Estimated by a model fitted to DFT

When a film of rhombohedral BaSnF6 (10-10) on cubic Sr3BiN (100) is calculated with surrogate r2SCAN+rVV10, the interface separation energy is 1.19 J m⁻². When a film of orthorhombic Si2N2O (110) on orthorhombic CaTiO3 (100) is calculated with surrogate r2SCAN+rVV10, the interface separation energy is 1.45 J m⁻². We ran surrogate r2SCAN+rVV10 on a film of tetragonal Ga2Te5 (100) on hexagonal CaAgP (10-10) and found that its interface separation energy is 1.08 J m⁻². We ran surrogate r2SCAN+rVV10 on P42/ncm AuBr(001) on P4/nmm SnO(001) and found that its interface separation energy is 0.22 J m⁻². When a film of rhombohedral Ba3As2O8 (0001) on rhombohedral MoS2 (0001) is calculated with surrogate r2SCAN+rVV10, the interface separation energy is 0.29 J m⁻². When a film of cubic Ni3Ge (100) on tetragonal MnIr (112) is calculated with surrogate r2SCAN+rVV10, the interface separation energy is 4.56 J m⁻². When a film of cubic InP (100) on tetragonal Ba2CaWO6 (110) is calculated with surrogate r2SCAN+rVV10, the interface separation energy is 1.3 J m⁻². When Fd-3m Si(111) on C2/m MgV2O6(001) is calculated with surrogate r2SCAN+rVV10, the interface separation energy is 1.38 J m⁻². When a film of cubic Nb3Au (110) on orthorhombic Cu2SnTe3 (010) is calculated with surrogate r2SCAN+rVV10, the interface separation energy is 2.68 J m⁻². When a film of orthorhombic ZrSi (001) on trigonal HfTe2 (0001) is calculated with surrogate r2SCAN+rVV10, the interface separation energy is 0.93 J m⁻². When a film of monoclinic MoO2 (10-1) on monoclinic Sr2Ru3O10 (100) is calculated with surrogate r2SCAN+rVV10, the interface separation energy is 0.56 J m⁻². When a film of orthorhombic SrSnO3 (010) on orthorhombic PdSe2 (001) is calculated with surrogate r2SCAN+rVV10, the interface separation energy is 0.67 J m⁻². When a film of hexagonal Ti (0001) on orthorhombic PbCl2 (100) is calculated with surrogate r2SCAN+rVV10 (remark: this method failed a lab check: work of separation), the interface separation energy is 2.21 J m⁻². When F-43m CdTe(110) on P212121 GeF2(011) is calculated with surrogate r2SCAN+rVV10, the interface separation energy is 0.21 J m⁻². When a film of trigonal Ta2N (11-2-1) on cubic ScRh3 (111) is calculated with surrogate r2SCAN+rVV10, the interface separation energy is 4.37 J m⁻². We ran surrogate r2SCAN+rVV10 on a film of tetragonal Pa (110) on monoclinic Bi2Se3O10 (110) (remark: this method failed a lab check: work of separation) and found that its interface separation energy is 6.48 J m⁻².